# Values estimated by a neural network for known or invented materials

PdV4O12(101) slab [Pbcn] by ML-DFT (r2SCAN) → ionization energy 8.14 eV
NdP5(100) slab [P2_1/m] by ML-DFT (r2SCAN) (remark: 4f levels left out) → ionization energy 4.10 eV
Rb2Na2HfO4(001) slab [P4_2/mcm] by ML-DFT (r2SCAN) → ionization energy 3.27 eV
MgCdZn2Se4(110) slab [I-42m] by ML-r2SCAN+rVV10 → ionization energy 6.18 eV
LiTlTe2(110) slab [I4/mcm] by ML-r2SCAN+rVV10 → ionization energy 4.89 eV
Ca(OH)F(101) slab [Pnma] by ML-r2SCAN+rVV10 → ionization energy 6.07 eV
sodium tungstate(131) slab [Cmcm] by ML-DFT (r2SCAN) → ionization energy 6.87 eV
InPO3(10-1) slab [P2_1] by ML-DFT (r2SCAN) → ionization energy 5.60 eV